Estimated by a model fitted to DFT

{"compound": "Sr2Si(001) on top of La2O2Se(01-11)", "method": "estimated r2SCAN+rVV10", "work of separation (WoS) [J m⁻²]": 0.7}
{"compound": "Al3Sc(111) on ZrO2(001) (tetragonal zirconia structure)", "method": "estimated r2SCAN+rVV10", "remark": "this method failed a lab check: a work of adhesion's change between two substrates", "interfacial cleavage energy [J m⁻²]": 1.3}
{"compound": "TmIn3(100) on top of Fe2B(001)", "method": "estimated r2SCAN+rVV10", "work of separation (WoS) [J m⁻²]": 3.1}
{"compound": "HgPo(100) on top of CaPtO3(011)", "method": "estimated r2SCAN+rVV10", "remark": "this method failed a lab check: work of separation", "work of separation (WoS) [J m⁻²]": 1.5}